Estimates, from a fitted model

# ML-estimated band gap [eV]; ML-estimated bulk modulus [GPa]; ML-estimated fusion temperature [K]
LaCl2.88I0.12 6.38 37 1112
PdPO 1.70 100 1165
Ga1.2Al2.8SnSe7 (space group Pc, #7) 2.70 32 1192
Ge0.5TePb0.5 0.49 31 824
Pb0.85Mn0.15O 2.05 34 1089
CuCl0.75F0.25 3.07 47 741
Mg2Si0.98Ge0.02 0.81 55 1354
MnHgSnSe4 1.16 37 1023
CeYS3 1.37 80 1927
KSn2P3 1.35 35 915
KSbSe1.8S0.2 1.52 18 801
LuNdO3 5.43 160 2515
BaCuAs0.8Sb0.2Se3 1.56 34 1003
SrCa3S4 (space group Cmmm, #65) 4.29 61 2416
Rb2K2In10O17 3.15 100 1705
La1.8Pr0.2NiIrO6 (space group P21/c) 0.44 160 1859
ZnO0.47S0.53 2.96 100 1769
Tl2SnTe3 (space group P-1, #2) 0.40 19 772
EuCdGeSe2.8S1.2 2.33 40 1179
GdFe2InO6 1.89 180 1816
Ba1.95Sr0.05HfS2O2 3.09 80 1955
Ba3In2(SbO4)4 3.25 120 1732
Li2.94Na0.06NdSb2 (space group P-3m1) 0.56 44 1434
CsPS6 2.88 12 673